Machine-learning estimates, not calculations

Formula  Symmetry  System  Functional  Remark  Result
WC-type tantalum mononitride  -  diffusion of the Pt(N)-V(N) complex  ML-estimated r²SCAN  -  migration barrier 4.9 eV
4H-SiC  P63mc  Ti on Si's site next to interstitial Cu  estimated HSE06  -  binding energy (positive if they attract) (Ti_Si(0) + Cu_i(0) → Ti_Si–Cu_i(0)) 0.92 eV
β-gallia  -  O vacancy next to Ca replacing Ga  surrogate HSE06  shallow levels aren't counted  transition level above valence band (+1/-1) 3.27 eV
tetragonal zirconium oxide  -  B interstitial migration, q = -1  ML-estimated HSE06  -  migration barrier 1.59 eV
monoclinic hafnium dioxide  -  interstitial Cr next to Si replacing Hf  ML-predicted HSE06  -  binding energy (positive if they attract) (Si_Hf(-1) + Cr_i(-1) → Si_Hf–Cr_i(-2)) 1.48 eV
diamond cubic silicon  #227  interstitial Fe next to As at a substitutional site  surrogate HSE06  -  binding energy (positive if they attract) (As_Si(+1) + Fe_i(+1) → As_Si–Fe_i(+2)) -0.45 eV
orthorhombic yttrium trifluoride  -  B interstitial migration, q = +3  surrogate r²SCAN  -  migration barrier 1.01 eV
HfZrO4 (HZO)  #7  W replacing Hf next to P replacing Zr, ordered arrangement of the alloy atoms  estimated HSE06  -  binding energy (positive if they attract) (P_Zr(+2) + W_Hf(+2) → P_Zr–W_Hf(+4)) 0.17 eV
quartz (silicon dioxide)  #154  interstitial Cr next to K replacing Si  ML-estimated HSE06  -  binding energy (positive if they attract) (between neutral defects) 6.93 eV
bixbyite In2O3  Ia-3  Ga on In's site next to Mn on In's site  ML-predicted HSE06  -  binding energy (positive if they attract) (between neutral defects) 0.01 eV
corundum (aluminium oxide)  -  I replacing O next to F replacing O  surrogate HSE06  -  binding energy (positive if they attract) (F_O(+1) + I_O(+1) → F_O–I_O(+2)) 0 eV
wurtzite gallium(III) nitride  #186  W replacing Ga next to Ca replacing Ga  ML-estimated HSE06  -  binding energy (positive if they attract) (Ca_Ga(-1) + W_Ga(+2) → Ca_Ga–W_Ga(+1)) 1.15 eV
TiO2  I41/amd  P migration by the vacancy mechanism, anatase, on O's site, paired with a vacancy of O, charge +1  ML-predicted r²SCAN  -  migration barrier 2.11 eV
ZB indium(III) phosphide  -  Sn replacing In next to Lu replacing In  ML-predicted HSE06  -  binding energy (positive if they attract) (Fermi level at mid-gap) -0.01 eV
zinc-blende boron nitride  -  diffusion of the Ge(B)-V(B) complex, q = -2  ML-predicted HSE06  -  migration barrier 3.69 eV
cubic diamond (carbon)  -  N at a substitutional site next to Co at a substitutional site  ML-HSE06  -  binding energy (positive if they attract) (Fermi level at the valence band's top) 0.56 eV
wurtzite beryllia  -  Br interstitial migration, q = +1  ML-predicted r²SCAN  -  migration barrier 1.7 eV
tungstenite (tungsten disulphide)  #194  In replacing W next to Cl replacing S  ML-predicted HSE06  -  binding energy (positive if they attract) (Cl_S(+1) + In_W(-2) → Cl_S–In_W(-1)) 1.45 eV
wurtzite zinc(II) oxide  -  N interstitial migration, q = +3  ML-estimated r²SCAN  -  migration barrier 1.38 eV
zinc-blende ZnSe  -  diffusion of the F(Se)-V(Se) complex, q = +3  ML-estimated r²SCAN  -  migration barrier 1.59 eV
molybdenite (molybdenum(IV) sulfide)  #194  Se replacing S next to F replacing S  ML-estimated HSE06  -  binding energy (positive if they attract) (Fermi level at mid-gap) 0.05 eV
rutile SnO2  P42/mnm  Si on Sn's site next to Y on Sn's site  estimated HSE06  shallow levels aren't counted  transition level above valence band (+2/+1) 0.06 eV